Estimates for ideal, clean interfaces

Compound, Method, Remark, Work of separation [J/m²]
Im3̄m Li(110)/P6₃/mmc CuScO₂(101̄0), ML-estimated r2SCAN+rVV10, this method failed a lab check: work of separation, 1.2
I4/mcm Zr2Ni(110) on Fm-3m TiC(100), ML-estimated r2SCAN+rVV10, -, 3.2
Fm3̄m LaTe(100)/P4₁32 Ta₃Al₂C(100), ML-estimated r2SCAN+rVV10, -, 1.9
Cmc2₁ Ag₅SbS₄(010)/P2₁/c LaTaO₄(100), ML-estimated r2SCAN+rVV10, -, 0.5
Ir(001)/N-terminated Ta₂N(0001) (ε-Fe2N type), ML-estimated r2SCAN+rVV10, "this method has passed no lab check, and failed one on pairs that react", 3.4
Fm3̄m Cu(111)/F4̄3m CdTe(110), ML-estimated r2SCAN+rVV10, this method failed a lab check: work of separation, 1.1
P63/mmc Ru(10-10) on C2/c BiVO4(010), ML-estimated r2SCAN+rVV10, this method failed a lab check: work of separation, 1.4
I4/mmm In(101) on Pnma LaInO3(100), ML-estimated r2SCAN+rVV10, this method failed a lab check: work of separation, 0.9
P6₃/mmc Ti₂GaN(0001)/P3̄m1 CaI₂(0001), ML-estimated r2SCAN+rVV10, this method failed a lab check: work of separation, 0.3
P4/mmm MnPt(001) on Pnnm NiSb2(101), ML-estimated r2SCAN+rVV10, -, 2.5
Pnma SrCaSi(001)/R3̄ CaSnO₃(0001), ML-estimated r2SCAN+rVV10, -, 1.1
Im-3m Cs(110) on P-1 Mg2V2O7(001), ML-estimated r2SCAN+rVV10, this method failed a lab check: work of separation, 0.9